1. Bi2SbSe3 [No. 164], Sb and Se on each other's sites, charge: 0: ML-r²SCAN+rVV10 total energy change on exchanging the positions of two nearby atoms 0.35 eV
2. Mg(SeH)2 [No. 164], H and Se on each other's sites, charge: 0: ML-r²SCAN+rVV10 total energy change on exchanging the positions of two nearby atoms 3.57 eV
3. Ag2GaCrTe4 [No. 82], Cr and Ga on each other's sites, charge: 0: ML-r²SCAN+rVV10 total energy change on exchanging the positions of two nearby atoms 1.20 eV
4. Ta3Si [No. 221], Ta and Si on each other's sites, charge: 0: ML-r²SCAN total energy change on exchanging the positions of two nearby atoms 0.63 eV
5. LaYO2Te [No. 107], Te and La on each other's sites, charge: 0: ML-r²SCAN total energy change on exchanging the positions of two nearby atoms 9.75 eV
6. SrCa2SbN [No. 123], Sb and Ca on each other's sites, charge: 0: ML-r²SCAN total energy change on exchanging the positions of two nearby atoms 6.58 eV
7. ordered Y4Sn0.5Ge2.5 [No. 82], Ge and Y on each other's sites, charge: 0: ML-r²SCAN total energy change on exchanging the positions of two nearby atoms 5.37 eV
8. Ga2SiO5 [No. 58], Ga and Si on each other's sites, charge: 0: ML-r²SCAN total energy change on exchanging the positions of two nearby atoms 1.11 eV
9. ordered MnGe0.125Si0.875 [No. 2], Ge and Si on each other's sites, charge: 0: ML-r²SCAN total energy change on exchanging the positions of two nearby atoms -0.01 eV
10. Hf22Zr3Nb3N30 [Pmm2], Nb and Zr on each other's sites, charge: 0: ML-r²SCAN total energy change on exchanging the positions of two nearby atoms -0.33 eV
11. Sc2ZnAl [No. 225], Zn and Al on each other's sites, charge: 0: ML-r²SCAN total energy change on exchanging the positions of two nearby atoms 0.14 eV
12. ordered In0.5Ga0.5N [No. 26], Ga and In on each other's sites, charge: 0: ML-r²SCAN total energy change on exchanging the positions of two nearby atoms -0.11 eV